Output of a DFT surrogate for materials that may not exist (not calculations):

| Compound | Symmetry | Theory | Remark | Result |
|---|---|---|---|---|
| MnScInBr6 | P312 | ML-r2SCAN+rVV10 shifted to the HSE06 gap | - | coefficient of direct absorption for 589 nm light 0 per μm |
| amorphous Co39Bi33Ti28 oxide | - | ML-r2SCAN+rVV10 | a learned potential made the glass | average coordination number of the cations 5.2 |